Machine-learning estimates for real and hypothetical materials (not simulated directly).

compound, space group, method, result
strontium titanate (110) (Pm-3m) on a zinc gallate (100) (Fd-3m) substrate, -, ML-r2SCAN+rVV10 with HSE06 band edges, conduction band discontinuity ΔEc (positive if higher in SrTiO3) -0.12 eV
orthorhombic La6Fe7Co10Sn, C222, ML-r2SCAN, shear-wave speed cs 1.92 km s⁻¹